# Neural-network predictions for known or invented materials (not first-principles results)

Hf(0001) on GeO2(0001) (quartz structure) by ML-r²SCAN+rVV10 with HSE06 band edges → n-type SBH 0.84 eV
CuZn(110) coating on diamond-structured C(110) by ML-r²SCAN+rVV10 with HSE06 band edges → n-type SBH 4.18 eV
Pt3Sn(111) coating on Sr-terminated SrHfO3(101) by ML-r²SCAN+rVV10 with HSE06 band edges → n-type SBH 2.94 eV
Na(110) on HfSiO4(101) (zircon structure) by ML-r²SCAN+rVV10 with HSE06 band edges → n-type SBH 2.29 eV